Sr₂LaY₇InSe₉ (P1, triclinic) was studied in ML-r2SCAN+rVV10, where its interband ε2 (5 eV) equals 6.19.
Within ML-r²SCAN, UTl₂Ge₄Sb₂S₁₂ (C2/m, monoclinic) is found to have a distance to the next conduction band of its spin of 0.03 eV.
Within ML-r²SCAN, GaSi₂F₁₁ (Ibam, orthorhombic) (at T = 300 K) is found to have a heat capacity weighted anharmonic linewidth percent of frequency of 3.93.
NiCd (Fd3̄m, cubic) was studied in ML-r²SCAN, where its resistivity times mean free path equals 11.1 ×10⁻¹⁶ Ω m².
Within ML-r²SCAN, Zr₆Nb₂CoP₃ (P4/mmm, tetragonal) is found to have a vibrational free energy (100 K) of 33.8 meV/atom.
RbAlPo₂ (I4/mcm, tetragonal) was studied in ML-r2SCAN+rVV10, where its hole mass (along c) equals 1.14 m_e.
Within ML-r²SCAN, PrTmS₃ (P2₁/m, monoclinic) is found to have a density of 5.79 g/cm³.
Within ML-r2SCAN+rVV10, CsNaRbSb (R3m, rhombohedral) is found to have a hole mass (along c) of 4.7 m_e.
La₃Zn₄Sn₂Ge₂ (Immm, orthorhombic) was studied in ML-r²SCAN, where its reflectance (650 nm) equals 52.4 %.
Within ML-r²SCAN, SrBe2P2 (Cm) is found to have a highest polar longitudinal frequency of 617 cm-1.
W₃CoC₄ (Pm3̄m, cubic) was studied in ML-r²SCAN, where its transverse sound speed equals 3.87 km/s.
A Se_Cd center in Na₄CdSi₂Se₆ (C2, monoclinic) was studied in ML-HSE (remark: further charges may be stable), where its transition level below conduction band (0/-1) equals 1.37 eV.
PtSn₂Pd₄ (Cmmm, orthorhombic) was studied in ML-r²SCAN, where its mean interband ε2 from 800 to 2500 nm equals 42.0.
ScSb₃S₆ (P4₂/mnm, tetragonal) (at T = 300 K) was studied in ML-r²SCAN, where its lattice thermal conductivity in 100 nm grains equals 1.07 W/(m K).
AgMoO₃ (R3̄c, rhombohedral) was studied in ML-r2SCAN+rVV10, where its size of the spin polarisation at Fermi level equals 8.7 %.
Within ML-r²SCAN, AuCu3-type NpGa₃ is found to have an interband ε2 (0.75 eV) of 45.3.